At the ML-r2SCAN+rVV10 with HSE06 band edges level, P63/mmc Ti2GaC(0001) on Pmc21 AlGaN2(010) [wurtzite (10-10)], fit 2 (remark: this method failed a lab check) shows an n-type Schottky barrier height of 1.7 eV.
According to ML-r2SCAN+rVV10 with HSE06 band edges, W(110) [Im-3m]/tetragonal ZrSiO4(100) (remark: this method failed a lab check) has an n-type Schottky barrier height of 1.8 eV.